Estimates from a network trained on simulations for real and hypothetical materials:

When Y4ZrNi5 in P4/mmm is calculated with ML-r²SCAN, the free-carrier plasma frequency is 4.8 eV.

When monoclinic Ca6NbO18Sr2Ta3 in P2/m is calculated with ML-r²SCAN, the high-frequency dielectric constant ε∞ (r2SCAN) is 4.1.

When Pd5Te3Au4 in Pmm2 is calculated with ML-r²SCAN, the predicted band-gap energy is 0.0 eV.

When the LaInO3/PbTiO3 interface, pseudomorphic on NdScO3(001) is calculated with an ML model of a dielectric-dependent hybrid + spin-orbit coupling (remark: this method failed a lab check), the conduction band offset ΔEc (positive if lower in LaInO3) is -1.7 eV.